ML-r2SCAN meta-GGA predicts that the (101) surface plane of Sc-Ru-In compound Sc3Ru4In [#47] has an E_surf of 1.9 J m-2.

ML-r2SCAN meta-GGA gives the (110) surface plane of lithium palladium silicide LiPd6Si [#225] an E_surf of 1.5 J m-2.

ML-r2SCAN meta-GGA gives the (110) surface of ZnCoS2 [Pmc21] an E_surf of 0.6 J m-2.

ML-r2SCAN meta-GGA gives the (10-10) surface plane of bismuth monotelluride [#186] an E_surf of 0.2 J m-2.

ML-r²SCAN+rVV10 predicts that the (10-11) surface plane of lanthanum yttrium carbide LaY3C3 [#160] has an E_surf of 1.3 J m-2.

ML-r2SCAN meta-GGA predicts that the (100) surface plane of KSnO(PO4) [#5] has an E_surf of 0.8 J m-2.

ML-r2SCAN meta-GGA predicts that the (001) surface of Cs2Cd3S4 [Ibam] has an E_surf of 0.3 J m-2.

ML-r2SCAN meta-GGA gives the (20-1) surface of Mg4As3 [C2/m] an E_surf of 0.5 J m-2.

ML-r²SCAN+rVV10 gives the (01-12) surface plane of barium copper zinc antimonide Ba3Cu2Zn2Sb4 [#164] an E_surf of 0.7 J m-2.

ML-r2SCAN meta-GGA gives the (221) surface plane of Li-Ir-Zn-Ga compound Li2Ir2Zn3Ga [#224] an E_surf of 1.3 J m-2.

ML-r2SCAN meta-GGA predicts that the (001) surface plane of manganese iron oxide MnFe2O5 [#9] has an E_surf of 1.2 J m-2.

ML-r2SCAN meta-GGA gives the (111) surface plane of zirconium germanide Zr4Ge3 [#220] an E_surf of 1.8 J m-2.

ML-r2SCAN meta-GGA gives the (001) surface plane of La-Ir-Sc compound La6Ir3Sc [#11] an E_surf of 0.7 J m-2.

ML-r2SCAN meta-GGA predicts that the (001) surface plane of indium ruthenium nitride In3RuN4 [#111] has an E_surf of 1.2 J m-2.

ML-r2SCAN meta-GGA predicts that the (201) surface plane of zirconium iron phosphide ZrFe5P3 [#62] has an E_surf of 1.8 J m-2.

ML-r²SCAN+rVV10 gives the (010) surface plane of titanium ruthenium sulfide TiRuS3 [#7] an E_surf of 1.1 J m-2.